ML estimates for real and hypothetical materials (not simulated directly)

ML-DFT (r2SCAN) gives orthorhombic WGa6Mn5 [Cmmm, no. 65] an elastic constant (C66) of 56.4 GPa.
ML-DFT (r2SCAN) predicts that monoclinic Sc5TiB4 [C2/m, no. 12] has an elastic constant (C66) of 97.7 GPa.
ML-r2SCAN+U predicts that monoclinic Sr2Mn4BPtO13 [C2/m, no. 12] has an elastic constant (C66) of 55.8 GPa.
ML-DFT (r2SCAN) predicts that monoclinic O5Al [C2/m, no. 12] has an elastic constant (C66) of 24.3 GPa.
ML-DFT (r2SCAN) predicts that orthorhombic Ca2PtAuAl4 [Amm2, no. 38] has an elastic constant (C66) of 76.2 GPa.
ML-DFT (r2SCAN) gives RbMnO4 [Pnma] an elastic constant (C66) of 8.1 GPa.
ML-DFT (r2SCAN) gives Ca2CuIn [P21/m] an elastic constant (C66) of 20.6 GPa.
ML-DFT (r2SCAN) predicts that orthorhombic ordered Mg0.75Zn0.25Pd [Pmmm, no. 47] has an elastic constant (C66) of 72.8 GPa.
ML-DFT (r2SCAN) predicts that LaRuRhPt2 [I-4m2] has an elastic constant (C66) of 74.6 GPa.
ML-DFT (r2SCAN) predicts that orthorhombic Ba7LaIr11Rh4 [Amm2, no. 38] has an elastic constant (C66) of 31.2 GPa.
ML-DFT (r2SCAN) predicts that Ti3O5(SeO3) [P1] has an elastic constant (C66) of 41.7 GPa.
ML-DFT (r2SCAN) gives orthorhombic TmAuAl [Pnma, no. 62] an elastic constant (C66) of 49.4 GPa.